Surrogate-model predictions

[ML-estimated r²SCAN+rVV10] Pm-3m VTc(111) on P-6m2 TaN(10-10): work of separation = 3.21 J/m²
[ML-estimated r²SCAN+rVV10] tetragonal TaTe₄(100) on top of cubic Co₂MnGa(110): work of separation = 1.45 J/m²
[ML-estimated r²SCAN+rVV10] corundum-type Mg₄Nb₂O₉(0001) on top of cubic InAs(111)A: work of separation = 0.8 J/m²
[ML-estimated r²SCAN+rVV10] cubic GeTe(100) on top of orthorhombic RuP₂(010): work of separation = 1.23 J/m²
[ML-estimated r²SCAN+rVV10] rhombohedral Ni₃C(112̄3) on top of orthorhombic Li₂PdO₂(001) (remark: this method failed a lab check: work of separation): work of separation = 1.14 J/m²
[ML-estimated r²SCAN+rVV10] hexagonal Mg(101̄0) on top of trigonal Sc₂C(011̄1): work of separation = 1.61 J/m²
[ML-estimated r²SCAN+rVV10] Pd(111)/YB-terminated aluminium diboride-type YB₂(112̄1) (remark: this method has passed no lab check, and failed one on pairs that react): work of separation = 4.14 J/m²
[ML-estimated r²SCAN+rVV10] bcc Nb(110) on top of hexagonal LaBr₃(101̄0) (remark: this method failed a lab check: work of separation): work of separation = 0.66 J/m²
[ML-estimated r²SCAN+rVV10] TiO₂(101) [P4₂/mnm] on top of rhombohedral KErS₂(101̄4): work of separation = 0.65 J/m²
[ML-estimated r²SCAN+rVV10] orthorhombic Pd₃Te₂(010) on top of monoclinic SrAl₄O₇(110) (remark: this method failed a lab check: work of separation): work of separation = 1.25 J/m²
[ML-estimated r²SCAN+rVV10] tetragonal ZrSiSe(001) on top of rhombohedral CrGeTe₃(0001) (remark: this method failed a lab check: work of separation): work of separation = 0.3 J/m²
[ML-estimated r²SCAN+rVV10] P6222 TaGe2(10-10) on P213 RuSi(100) (remark: this method failed a lab check: work of separation): work of separation = 3.36 J/m²
[ML-estimated r²SCAN+rVV10] hexagonal Nb₂GaC(101̄0) on top of cubic ZrRu(110): work of separation = 3.34 J/m²
[ML-estimated r²SCAN+rVV10] C2/m NbAs2(20-1) on P-6m2 MoP(10-10): work of separation = 1.69 J/m²
[ML-estimated r²SCAN+rVV10] Pbcn W2C(101) on P63/mmc Ho(0001): work of separation = 4.14 J/m²
[ML-estimated r²SCAN+rVV10] hexagonal Ho(101̄0) on top of cubic YMg(110): work of separation = 2.01 J/m²
[ML-estimated r²SCAN+rVV10] hexagonal Pr(0001) on top of cubic LaSb(100): work of separation = 1.51 J/m²
[ML-estimated r²SCAN+rVV10] cubic ScPt(110) on top of hexagonal Ru(0001): work of separation = 3.74 J/m²
[ML-estimated r²SCAN+rVV10] tetragonal Pt₃Ge(112) on top of tetragonal FePt(100): work of separation = 3.9 J/m²
[ML-estimated r²SCAN+rVV10] Cu₃Au(111)/rutile-type RuO₂(101) (remark: this method has passed no lab check, and failed one on pairs that react): work of separation = 1.88 J/m²
[ML-estimated r²SCAN+rVV10] Pd(001)/TaN(001) (rock salt type) (remark: this method has passed no lab check, and failed one on pairs that react): work of separation = 3.73 J/m²
[ML-estimated r²SCAN+rVV10] cubic ZrC(100) on top of hexagonal C(0001): work of separation = 0.42 J/m²
[ML-estimated r²SCAN+rVV10] cubic BeS(110) on top of orthorhombic Sr₂Nb₂O₇(010): work of separation = 0.32 J/m²
[ML-estimated r²SCAN+rVV10] Fm-3m RaF2(111) on F-43m SiGe(110): work of separation = 1.15 J/m²